Predictions of a model fitted to DFT

Calculations on the (100) surface of Rb2ScTiO3P (space group P21/m) with ML-r2SCAN+rVV10 yield a valence band maximum below the vacuum level of 2.30 eV.
Calculations on Ga₄Sr₃O₉ (space group No. 2) with ML-r2SCAN+rVV10 yield an average electron effective mass of 0.39 m0.
With an ML model of a learned potential, we obtain for amorphous Ge21Ga9S70 a specific mass of 2.53 g cm⁻³.
Calculations on Cs3PdH7 (space group P4/mbm) with ML-DFT-r2SCAN yield a predicted band gap Eg of 2.46 eV.